Estimated by a model fitted to DFT

When Cmcm TaB(010) on I4/mmm Tb2O2Te(101) is calculated with surrogate r2SCAN+rVV10 (remark: this method failed a lab check: work of separation), the work of separation is 2.25 J/m².
When R-3m Y2C(0001) on R-3m KYS2(10-11) is calculated with surrogate r2SCAN+rVV10 (remark: this method failed a lab check: work of separation), the work of separation is 0.94 J/m².
When Pm-3m TbHg(110) on Immm Sr2PdO3(001) is calculated with surrogate r2SCAN+rVV10 (remark: this method failed a lab check: work of separation), the work of separation is 1.42 J/m².
We ran surrogate r2SCAN+rVV10 on I4/mmm Pt2Si(100) on I4/mmm Gd2BiO2(001) and found that its work of separation is 3 J/m².
When I4/mmm NbGa3(001) on Pmmn Cu3Al(021) is calculated with surrogate r2SCAN+rVV10, the work of separation is 2.86 J/m².
We ran surrogate r2SCAN+rVV10 on P6/mmm TiB2(0001) on P6_3/mmc V2AlC(0001) and found that its work of separation is 8.6 J/m².
We ran surrogate r2SCAN+rVV10 on Pnma Co2Si(001) on Immm Li2PdO2(001) (remark: this method failed a lab check: work of separation) and found that its work of separation is 1.51 J/m².
We ran surrogate r2SCAN+rVV10 on Fm-3m Ni(100) on I4/mcm W2B(001) and found that its work of separation is 6.28 J/m².
We ran surrogate r2SCAN+rVV10 on P6_3/mmc C(0001) on Cmcm FeAl6(001) and found that its work of separation is 0.37 J/m².
We ran surrogate r2SCAN+rVV10 on Fm-3m PbS(100) on I-4 ZnAl2Te4(100) and found that its work of separation is 0.2 J/m².
We ran surrogate r2SCAN+rVV10 on Fd-3m NdMg2(111) on Pmc2_1 AlGaN2(010) [wurtzite (10-10)] (remark: this method failed a lab check: work of separation) and found that its work of separation is 2.67 J/m².
When Immm V3B4(112) on Fm-3m Na2Se(111) is calculated with surrogate r2SCAN+rVV10 (remark: this method failed a lab check: work of separation), the work of separation is 0.64 J/m².
We ran surrogate r2SCAN+rVV10 on P4_2/mnm IrO2(110) on P4/mbm YB4(001) and found that its work of separation is 4.86 J/m².
We ran surrogate r2SCAN+rVV10 on R-3 Ba2BiSbO6(10-14) on Fm-3m PbF2(110) and found that its work of separation is 0.66 J/m².
We ran surrogate r2SCAN+rVV10 on Pm-3m NiAl(110) on Pm-3m YPt3(100) and found that its work of separation is 4.07 J/m².
We ran surrogate r2SCAN+rVV10 on Pm-3m Ti3InN(100) on R-3m CuCrO2(01-12) (remark: this method failed a lab check: work of separation) and found that its work of separation is 2.67 J/m².
When Pbam Y4C5(010) on I4/mmm TaNi2(112) is calculated with surrogate r2SCAN+rVV10, the work of separation is 3.56 J/m².
We ran surrogate r2SCAN+rVV10 on I4/mcm Mo2B(001) on Pm-3m Sr3SnO(100) and found that its work of separation is 2.13 J/m².
We ran surrogate r2SCAN+rVV10 on Pm-3m CuAu3(111) on Pm-3m YPt3(111) and found that its work of separation is 3.26 J/m².
We ran surrogate r2SCAN+rVV10 on Fd-3m LiGa(110) on R-3c NdAlO3(11-20) (remark: this method failed a lab check: work of separation) and found that its work of separation is 1.11 J/m².
We ran surrogate r2SCAN+rVV10 on Pbcn W2C(101) on Fm-3m Pb(111) and found that its work of separation is 2.6 J/m².
When Fm-3m Au(110) on Pnma CoB(210) is calculated with surrogate r2SCAN+rVV10, the work of separation is 2.67 J/m².
We ran surrogate r2SCAN+rVV10 on the Al2O3(01−12) (corundum structure)/CuAu(101) interface (remark: this method failed a lab check: a work of adhesion's change between two substrates) and found that its work of separation is 0.93 J/m².
When Pm-3n Nb3Au(110) on R3c BiAlO3(11-20) is calculated with surrogate r2SCAN+rVV10 (remark: this method failed a lab check: work of separation), the work of separation is 4.17 J/m².